Estimates for ideal, clean interfaces

Crystal; Method; Remark; Ideal work of separation (W_sep) [J/m2]
ScB₂(101̄1) [P6/mmm]/NbN(100) [Fm3̄m] junction; ML-estimated r2SCAN+rVV10; -; 2.32
Cmce Ga(111) on R-3m RbTmO2(0001); ML-estimated r2SCAN+rVV10; this method failed a lab check: work of separation; 0.43